Values estimated by a neural network for possibly hypothetical materials (not simulated directly):

1. AsO2(IO3) [Cc]: ML-HSE predicted band gap 3.9 eV
2. SmNiSi2 (samarium nickel silicide) [Cmcm], (130) surface: ML-r²SCAN work function 4.0 eV
3. a-ZrO2 covered by crystalline Ni3Tc: ML-r²SCAN (remark: a learned potential made the glass) unrelaxed work of separation 1.9 J/m²
4. β-Al0.75Ga1.25O3/β-Al0.75In0.5Ga0.75O3 heterojunction on β-Al0.75Ga1.25O3(001): an ML model of a dielectric-dependent hybrid + SOC (remark: this method failed a lab check) hole barrier from the first layer into the second -0.3 eV
5. BaNaP (barium sodium phosphide) [P63/mmc]: ML-r²SCAN electronic permittivity by r2SCAN 7.5
6. Sr2BiVO6 (strontium bismuth vanadium oxide) [I4/m]: ML-r2SCAN+U (remark: without LO-TO splitting) top optical phonon 774 cm⁻¹
7. Ta2Y2C3 (tantalum yttrium carbide) [C2/m], (31-1) surface: ML-r²SCAN adsorption energy of N by r2SCAN -2.7 eV
8. MgBeGe2As4 [I-4], T = 300 K: ML-r²SCAN isotopically pure lattice thermal conductivity 23 W/(m K)